Surrogate-model predictions

o-HfO2 (Pca21, orthorhombic), W-for-Hf substitution complexed with H in an interstitial position by surrogate DFT-HSE06 (remark: shallow levels aren't counted) → (+/2+) charge transition level above the VBM 3.3 eV
monoclinic ZrO2 (P21/c, monoclinic), Ba-for-Zr substitution complexed with Mn in an interstitial position by ML-DFT-HSE06 (remark: shallow levels aren't counted) → (2+/3+) charge transition level above the VBM 0.73 eV